Properties predicted by machine learning for materials that may not exist (not calculations):

Compound, Symmetry, System, Method, Result
CaGeSe2, R-3m, -, ML-r2SCAN+rVV10, estimated E_gap 1.69 eV
YNi4Pt9W8, I4mm, (100) face, ML-r2SCAN meta-GGA, work function 4.67 eV